Estimates for ideal, clean interfaces

P63mc AlN(0001)A on R-3 La4Ti3O12(0001); estimated r2SCAN+rVV10; work of separation per unit area 2.05 J m-2
K(110) on TaSi2(10−11) (C40 structure); estimated r2SCAN+rVV10 (remark: this method has passed no lab check, and failed one on pairs that react); interface separation energy 1.02 J m-2